# Learned estimates of DFT results (not simulated directly)

ML-r²SCAN gives the (131) surface of Zr2Ag [Cmcm] a workfunction of 3.91 eV.